formula & space group & system & theory & remark & result \\
\hline
Eu on a F-terminated diamond (110) substrate & - & - & ML-r2SCAN & - & interfacial energy γ -6.06 J m⁻² \\
Mo$_2$B on a ZnTe (110) substrate & - & - & ML-r²SCAN with HSE06 band edges & this method failed a lab check & n-type barrier height 0.95 eV \\
La$_2$WMoC$_3$ & Cm & - & ML-r2SCAN & - & bulk modulus K 141 GPa \\
cubic HfRu (111)/α-B$_6$O (10-11) contact & - & - & ML-r²SCAN+rVV10 with HSE06 band edges & this method failed a lab check & n-type barrier height 1.05 eV \\
non-crystalline 63.4CaO–29BaO–7.5B$_2$O$_3$ (mol%) & - & - & ML-r²SCAN+rVV10 & a learned potential made the glass & density (d) 3.81 g/cm^3 \\
ZnZrO$_3$(0001) slab & R-3 & from the bulk band edges & ML-HSE06 & - & ionization potential 7.49 eV \\
LiAcPH & P4/nmm & - & ML-r2SCAN & - & predicted bandgap energy 0.92 eV \\
rhombohedral RbTmS$_2$ (10-14)/orthorhombic Sb$_2$S$_3$ (100) interface & - & - & ML-r²SCAN+rVV10 with HSE06 band edges & 4f levels left out & valence-band offset (RbTmS$_2$ minus Sb$_2$S$_3$) 0.11 eV \\
Nb$_2$Ru$_5$GaP$_2$ & P4/mbm & phosphorus diffusion via vacancies, path: the easiest & ML-r²SCAN on a learned potential's paths & - & migration energy 2.44 eV \\
amorphous SiO$_2$–HfO$_2$ dielectric stack incorporating a layer of Ta–La–O with cation fractions of 75% Ta and 25% La & - & - & ML-r2SCAN & a learned potential made the glass; this method failed a lab check; the HfO2 is largely crystalline & ΔVt -0.264 V \\
YSbO$_4$ & C222$_1$ & - & ML-r2SCAN & - & electron effective mass 0.46 m₀ \\
Au$_3$Zn on an InAlAs$_2$ (110) substrate & - & - & ML-r²SCAN with HSE06 band edges & this method failed a lab check & n-type barrier height 0.75 eV \\
PtSeO$_4$(010) slab & Cmmm & - & ML-r2SCAN & - & surface formation energy 0.27 J m⁻² \\
ordered Ta$_{0.6875}$Nb$_{0.3125}$ & Pm & - & ML-r2SCAN & - & bulk modulus K 195 GPa \\
Hf$_3$Nb$_{12}$Al$_2$Sn$_3$ & P-3m1 & - & ML-r2SCAN & - & E$_f$ -0.21 eV atom⁻¹ \\
ZrSiSe/single-layer MoSe$_2$ contact & - & - & ML-r²SCAN+rVV10 with HSE06 band edges & this method failed a lab check & n-type barrier height 1.19 eV \\